Estimated by a model fitted to DFT

{"formula": "Fm-3m K2Pt(111) on Pnma SnS(100)", "xc": "ML-r²SCAN+rVV10", "interfacial work of separation [J/m2]": 0.5}
{"formula": "tetragonal dimolybdenum nitride (001) deposited on tetragonal Sr₄P₂O(110)", "xc": "ML-r²SCAN+rVV10", "remark": "this method failed a lab check: work of separation", "interfacial work of separation [J/m2]": 0.92}
{"formula": "hexagonal zirconium(101̄0) deposited on orthorhombic diniobium carbide (201)", "xc": "ML-r²SCAN+rVV10", "interfacial work of separation [J/m2]": 4.72}
{"formula": "titanium disilicide (010) (Cmcm) deposited on cubic Cu₃Au(110)", "xc": "ML-r²SCAN+rVV10", "interfacial work of separation [J/m2]": 3.57}
{"formula": "tetragonal CuAu(101) deposited on trigonal lithium hexafluorozirconate (101̄0)", "xc": "ML-r²SCAN+rVV10", "remark": "this method failed a lab check: work of separation", "interfacial work of separation [J/m2]": 0.35}
{"formula": "tetragonal Ba₂Nb₅O₉(001) deposited on cubic cesium auride (100)", "xc": "ML-r²SCAN+rVV10", "remark": "this method failed a lab check: work of separation", "interfacial work of separation [J/m2]": 0.71}
{"formula": "orthorhombic ditungsten carbide (111) deposited on cubic MgPd(100)", "xc": "ML-r²SCAN+rVV10", "interfacial work of separation [J/m2]": 3.79}
{"formula": "rhenium trioxide-type rhenium trioxide (110) covered by cobalt(0001)", "xc": "ML-r²SCAN+rVV10", "remark": "this method has passed no lab check, and failed one on pairs that react", "interfacial work of separation [J/m2]": 1.49}
{"formula": "hexagonal Ti₂GaC(0001) deposited on cubic TbMg(110)", "xc": "ML-r²SCAN+rVV10", "interfacial work of separation [J/m2]": 2.81}
{"formula": "orthorhombic CaTi₂O₄(001) deposited on cubic TiTc(100)", "xc": "ML-r²SCAN+rVV10", "interfacial work of separation [J/m2]": 2.63}
{"formula": "tetragonal Zr₃Ge(100) deposited on tetragonal Zr₃Si(100)", "xc": "ML-r²SCAN+rVV10", "interfacial work of separation [J/m2]": 4.37}
{"formula": "P63/mmc V2GaC(10-10) on I-43d Th3P4(110)", "xc": "ML-r²SCAN+rVV10", "remark": "this method failed a lab check: work of separation", "interfacial work of separation [J/m2]": 1.49}
{"formula": "hexagonal hafnium diboride (101̄1) deposited on monoclinic tantalum diarsenide (101̄)", "xc": "ML-r²SCAN+rVV10", "interfacial work of separation [J/m2]": 1.97}
{"formula": "rhombohedral arsenic(0001) deposited on cubic rhodium silicide (110)", "xc": "ML-r²SCAN+rVV10", "interfacial work of separation [J/m2]": 0.91}
{"formula": "Im-3m Na(110) on Fd-3m MgCu2(111)", "xc": "ML-r²SCAN+rVV10", "interfacial work of separation [J/m2]": 1.32}
{"formula": "hexagonal molybdenum diselenide (0001) deposited on orthorhombic calcium bromide (010)", "xc": "ML-r²SCAN+rVV10", "interfacial work of separation [J/m2]": 0.17}
{"formula": "hexagonal titanium aluminum carbide 312 (0001) deposited on 6H silicon carbide (0001)A", "xc": "ML-r²SCAN+rVV10", "remark": "this method failed a lab check: work of separation", "interfacial work of separation [J/m2]": 5.19}
{"formula": "MnP-type nickel germanide (210) covered by gallium(010)", "xc": "ML-r²SCAN+rVV10", "remark": "this method has passed no lab check, and failed one on pairs that react", "interfacial work of separation [J/m2]": 1.89}
{"formula": "P63/mmc Ti2InN(0001) on P63/mcm Hf5Si3(10-11)", "xc": "ML-r²SCAN+rVV10", "interfacial work of separation [J/m2]": 3.81}
{"formula": "cubic cobalt aluminide (110) deposited on cubic cesium chloride (100)", "xc": "ML-r²SCAN+rVV10", "remark": "this method failed a lab check: work of separation", "interfacial work of separation [J/m2]": 0.45}
{"formula": "P6/mmm LaGa2(10-11) on Pbcn Rh2S3(100)", "xc": "ML-r²SCAN+rVV10", "remark": "this method failed a lab check: work of separation", "interfacial work of separation [J/m2]": 2.04}
{"formula": "hexagonal Ti₂InN(0001) deposited on monoclinic Al₂Ge₂O₇(111̄)", "xc": "ML-r²SCAN+rVV10", "remark": "this method failed a lab check: work of separation", "interfacial work of separation [J/m2]": 2.94}
{"formula": "cubic MgCu₂(111) deposited on hexagonal NdGa₂(0001)", "xc": "ML-r²SCAN+rVV10", "interfacial work of separation [J/m2]": 2.64}
{"formula": "cubic sodium chloride (110) deposited on cubic bismuth stannate (110)", "xc": "ML-r²SCAN+rVV10", "interfacial work of separation [J/m2]": 0.44}